Surrogate-model predictions

With ML-predicted r2SCAN+rVV10, we obtain for tetragonal ZrSiSe (001) on cubic NiMnSb (100) a work of separation of 1.32 J/m². Calculations on I4/mmm TaNi2(112) on I-42d CuInTe2(001) with ML-predicted r2SCAN+rVV10 (remark: this method failed a lab check: work of separation) yield a work of separation of 3.1 J/m². With ML-predicted r2SCAN+rVV10, we obtain for thortveitite-type Lu2Si2O7 (110) on cubic BaTe (100) a work of separation of 0.49 J/m². With ML-predicted r2SCAN+rVV10, we obtain for CrB-type TaB (001) on rhombohedral KSmS2 (10-14) (remark: this method failed a lab check: work of separation) a work of separation of 1.46 J/m². Calculations on Pm-3m Fe4N(100) on Fm-3m YH2(111) with ML-predicted r2SCAN+rVV10 yield a work of separation of 2.28 J/m². With ML-predicted r2SCAN+rVV10, we obtain for Cr (110)/zircon-structured YPO4 (100) (remark: this method failed a lab check: a work of adhesion's change between two substrates) a work of separation of 1.18 J/m². With ML-predicted r2SCAN+rVV10, we obtain for orthorhombic IrGe (101) on cubic GaN (110) (remark: this method failed a lab check: work of separation) a work of separation of 1.99 J/m². Calculations on tetragonal ZrH2 (101) on bcc Li (111) with ML-predicted r2SCAN+rVV10 yield a work of separation of 1.37 J/m².